Machine-learning estimates, not calculations

According to estimated HSE06, La substituting for Sn next to substitutional Te on the O sublattice in rutile SnO2 (P42/mnm) has a binding energy associated with La_Sn(-1) + Te_O(0) → La_Sn–Te_O(-1) of 0.43 eV.
According to ML-estimated HSE06, the first-neighbour pair formed by one Ga atom in place of a host Ge atom and a single Pd atom replacing Ge in SiGe, ordered as zinc blende (the real alloy is random) has a binding energy when E_F lies at mid-gap of 0.14 eV.
At the surrogate HSE06 level, the As-on-Al substitution and a single Be interstitial side by side in alpha-Al2O3 (remark: shallow levels aren't counted) shows a E_C − ε(-2/-3) of 0.18 eV.
At the ML-HSE06 level, the P-on-Ga substitution and Al on the Zn sublattice side by side in InGaZnO4 (P2/m) (an ordered alloy) (remark: shallow levels aren't counted) shows a thermodynamic charge transition level (+3/+1) from the valence band of 2.58 eV.
According to estimated r2SCAN, interstitial B with charge -1 in zinc-blende GaSb has a migration energy of 0.64 eV.
At the ML-estimated HSE06 level, S on C's site next to S on C's site in 4H-SiC shows a binding energy for S_C(+1) + S_C(+1) → S_C–S_C(+2) of 0.28 eV.
At the ML-HSE06 level, the Ag_W-Sr_W pair in 2H-WS2 shows a binding energy (positive if they attract) (Ag_W(0) + Sr_W(0) → Ag_W–Sr_W(0)) of 1.32 eV.
At the ML-estimated HSE06 level, the As_Zr substitutional defect as a nearest neighbour of Mn at a site normally held by Hf in HfZrO4 (Pc) (an ordered alloy) shows a binding energy (positive if they attract) (Fermi level at mid-gap) of 0.57 eV.
According to surrogate HSE06, the nearest-neighbour pair of a single Be interstitial and Ti occupying one O site in rutile TiO2 has a binding energy (attraction positive) for Ti_O(+4) + Be_i(+2) → Ti_O–Be_i(+6) of -0.06 eV.
According to ML-estimated HSE06, the nearest-neighbour configuration of one Hf atom in place of a host Zn atom and the Ta-on-Zn substitution in ZnTe (F-43m) has a binding energy in the neutral charge state of 0.37 eV.
According to surrogate HSE06, N at an interstitial site immediately neighbouring S at a site normally held by Ge in diamond-cubic Ge has a binding energy (positive if they attract) (S_Ge(+1) + N_i(0) → S_Ge–N_i(+1)) of 1.51 eV.
At the ML-predicted HSE06 level, the Be interstitial directly beside the V_Hf defect in monoclinic HfO2 (P21/c) shows a pair binding energy at total charge +2 of 1.66 eV.